Estimates, from a fitted model

compound | ML-estimated shear modulus [GPa]
AlBBe [#63] | 114
Mg$_2$Ge$_{0.79}$Sn$_{0.2}$Sb$_{0.007}$As$_{0.003}$ | 42.7
Er$_3$SO$_6$Br$_3$ [#176] | 26.7
Te$_3$B$_2$ | 15.1
CrCoCu intermetallic | 80
DyAgC$_4$H$_{12}$ | 10.0
Zn$_{0.65}$Cu$_{0.35}$CrFeO$_4$ [#227] | 66
Ca(HS)$_2$ | 11.6
GaAs$_{0.6}$Bi$_{0.4}$ | 33.1
Ti$_3$Si$_{0.2}$Ge$_{0.8}$C$_2$ | 133
indium silicide InSi$_2$ | 29.8
Zr2MnC4 [Ibam] | 115
GdP3 | 41.3